Neural-network predictions for materials that may not exist (not first-principles results)

We ran ML-DFT-r2SCAN on AgCuAl2P4 in I-42m and found that its total infrared intensity is 2461 km/mol.
We ran ML-r²SCAN+rVV10 and r²SCAN on CsPrO2 in R-3m and found that its total infrared intensity is 2957 km/mol.